Surrogate-model predictions

When V_{N}–Li_{i} in c-BN is calculated with ML-estimated DFT-HSE06 (remark: shallow levels aren't counted), the ε(0/−1) − E_v is 5.25 eV.
When Be_{i}–Fe_{i} in wurtzite GaN [No. 186] is calculated with ML-predicted DFT-HSE06 (remark: shallow levels aren't counted), the ε(+4/+3) − E_v is 0.22 eV.
We ran surrogate DFT-HSE06 on Li_{Ga}–Mo_{Ga} in β-Ga2O3 [No. 12] (remark: shallow levels aren't counted) and found that its ε(0/−1) − E_v is 2.91 eV.
When Si_{Al}–C_{i} in zinc-blende AlAs [No. 216] is calculated with ML-estimated DFT-HSE06 (remark: shallow levels aren't counted), the ε(0/−1) − E_v is 1.13 eV.
We ran ML-DFT-HSE06 on S_{N}–Te_{N} in wurtzite AlN (remark: shallow levels aren't counted) and found that its ε(+3/+2) − E_v is 0.28 eV.
We ran estimated DFT-HSE06 on Mn_{Sc}–P_{Sc} in cubic Sc2O3 (remark: shallow levels aren't counted) and found that its ε(+1/0) − E_v is 4.04 eV.
When Nb_{Hf}–Zr_{Hf} in zircon-type HfSiO4 is calculated with surrogate DFT-HSE06 (remark: shallow levels aren't counted), the ε(−2/−3) − E_v is 7.12 eV.
When Al_{In}–Zn_{Ga} in InGaZnO4 [No. 10] (chemically ordered alloy) is calculated with ML-estimated DFT-HSE06 (remark: shallow levels aren't counted), the ε(+1/0) − E_v is 0.17 eV.
We ran ML-predicted DFT-HSE06 on Cl_{O}–Nb_{Zr} in monoclinic ZrO2 (remark: shallow levels aren't counted) and found that its ε(+1/0) − E_v is 4.07 eV.
When P on Zr's site next to Sc on Zr's site in HfZrO4 [Pc] (an ordered alloy) is calculated with ML-predicted DFT-HSE06 (remark: shallow levels aren't counted), the ε(0/−2) − E_v is 4.46 eV.
We ran ML-DFT-HSE06 on B_{C}–Nb_{C} in C [No. 227] (remark: shallow levels aren't counted) and found that its ε(0/−1) − E_v is 4.89 eV.
We ran estimated DFT-HSE06 on Ga on Si's site next to Sb on Zr's site in ZrSiO4 [I41/amd] (remark: shallow levels aren't counted) and found that its ε(0/−2) − E_v is 4.58 eV.
When Cu_{i}–Li_{i} in monoclinic HfO2 [No. 14] is calculated with ML-predicted DFT-HSE06 (remark: shallow levels aren't counted), the ε(+2/0) − E_v is 4.52 eV.
We ran ML-predicted DFT-HSE06 on Ti_{Ga}–H_{i} in zinc-blende GaAs [No. 216] (remark: shallow levels aren't counted) and found that its ε(+2/+1) − E_v is 0.24 eV.
We ran surrogate DFT-HSE06 on interstitial Li next to interstitial vanadium (V, which isn't a vacancy) in MgO [Fm-3m] (remark: shallow levels aren't counted) and found that its ε(+1/0) − E_v is 6.3 eV.
We ran ML-predicted DFT-HSE06 on Be_{Cd}–F_{i} in zinc-blende CdTe (remark: shallow levels aren't counted) and found that its ε(+1/0) − E_v is 0.28 eV.
When C_{Si}–Ni_{i} in 4H-SiC [No. 186] is calculated with ML-estimated DFT-HSE06 (remark: shallow levels aren't counted), the ε(+2/+1) − E_v is 0.1 eV.
We ran estimated DFT-HSE06 on La_{Ce}–K_{i} in ceria (CeO2) (remark: shallow levels aren't counted) and found that its ε(+2/+1) − E_v is 0.42 eV.
When Si on Ga's site next to Ta on Ga's site in zinc-blende GaP [F-43m] is calculated with ML-DFT-HSE06 (remark: shallow levels aren't counted), the ε(+3/+2) − E_v is 0.45 eV.
We ran estimated DFT-HSE06 on Zn_{Al}–C_{i} in alpha-Al2O3 (remark: shallow levels aren't counted) and found that its ε(0/−1) − E_v is 4.44 eV.
We ran ML-estimated DFT-HSE06 on N_{i}–N_{i} in zinc-blende ZnS (remark: shallow levels aren't counted) and found that its ε(0/−2) − E_v is 2.41 eV.
We ran estimated DFT-HSE06 on a vacancy of As next to interstitial Cl in cubic BAs [F-43m] (remark: shallow levels aren't counted) and found that its ε(+1/0) − E_v is 0.3 eV.
When As_{S}–P_{S} in 2H-MoS2 [No. 194] is calculated with ML-estimated DFT-HSE06 (remark: shallow levels aren't counted), the ε(0/−1) − E_v is 0.25 eV.
When In_{Si}–Sn_{Si} in beta-Si3N4 is calculated with ML-predicted DFT-HSE06 (remark: shallow levels aren't counted), the ε(0/−1) − E_v is 0.6 eV.
When C_{O}–Mo_{Zn} in wurtzite ZnO is calculated with ML-estimated DFT-HSE06 (remark: shallow levels aren't counted), the ε(+2/+1) − E_v is 1.64 eV.
When Lu_{In}–F_{i} in bixbyite In2O3 is calculated with surrogate DFT-HSE06 (remark: shallow levels aren't counted), the ε(0/−1) − E_v is 1 eV.
When Bi_{Ge}–Te_{Ge} in Ge-I is calculated with ML-DFT-HSE06 (remark: shallow levels aren't counted), the ε(+3/+1) − E_v is 0.24 eV.
We ran estimated DFT-HSE06 on B_{Ge}–Mg_{Si} in zinc-blende SiGe (chemically ordered alloy) (remark: shallow levels aren't counted) and found that its ε(−1/−2) − E_v is 0.52 eV.
When C_{Be}–Si_{Be} in wurtzite BeO is calculated with ML-DFT-HSE06 (remark: shallow levels aren't counted), the ε(−2/−4) − E_v is 8.6 eV.
When Ga_{Zn}–V_{Zn} in zinc-blende ZnTe is calculated with estimated DFT-HSE06 (remark: shallow levels aren't counted), the ε(0/−1) − E_v is 0.21 eV.